ML-r2SCAN predicts that tetragonal Mo7Sc3Zr7N16 (#129) has a formation energy of -1.47 eV per atom.

ML-r2SCAN with HSE06 band edges gives an As dopant on a Se site (As_{Se}) in rhombohedral ordered ZnSe0.25S0.75 (#160) (remark: further charges may be stable) a charge-state transition level (0/-1) referenced to the VBM of 0.76 eV.

ML-r2SCAN predicts that the orthorhombic Re3WTi(170) surface (#63) has a surface formation energy of 3.48 J/m².

ML-r2SCAN gives the monoclinic Mg2Si3O8(110) surface (#12) (from the bulk band edges) an E_vac − E_VBM of 7.87 eV.

ML-r2SCAN predicts that a-SiO2/(Ra,Y)Ox/a-HfO2 (Ra:Y = 75:25 in the interlayer) (remark: a learned potential made the glass; this method failed a lab check; the HfO2 is largely crystalline) has a threshold voltage shift ΔVth of -0.968 V.

ML-r2SCAN predicts that trigonal MoAs2Te2 (#156) has a formation energy of -0.20 eV per atom.

ML-r2SCAN with HSE06 band edges gives NbGa3 on BeTe(001) (remark: this method failed a lab check) an n-type barrier height of 1.58 eV.

ML-HSE06 predicts that monoclinic Rb4H2BrF (#4) has an estimated electronic band gap of 4.49 eV.

ML-r2SCAN+rVV10 with HSE06 band edges predicts that the CaFe2O4-type SrIn2O4(100)/trigonal GeO2(10-10) heterojunction has a VBO (film − the substrate) of 1.29 eV.

ML-r2SCAN predicts that triclinic Pb3SnSr2Se3F8 (#1) has a total (electronic + ionic) dielectric constant of 32.7.

ML-HSE06 + spin-orbit coupling predicts that InAs/Al0.625Ga0.375As on GaAs(001) (remark: this method failed a lab check) has a CBO (second layer − the first layer) of 0.96 eV.

ML-r2SCAN gives monoclinic La2Ga16SiSn8 (#13) a formation energy of -0.12 eV per atom.

ML-r2SCAN with HSE06 band edges predicts that YB2 on InP(001) (remark: this method failed a lab check) has an n-type barrier height of 0.16 eV.

ML-r2SCAN+rVV10 with HSE06 band edges predicts that Au(001) in contact with AlN(11−20) has an n-type barrier height of 3.32 eV.

ML-r2SCAN gives monoclinic Al2Ca3Si2 (#12) a formation energy of -0.45 eV per atom.

ML-HSE06 predicts that triclinic Co2V3WP6O24 (#1) has an electronic part of the relative permittivity (εel) of 3.36.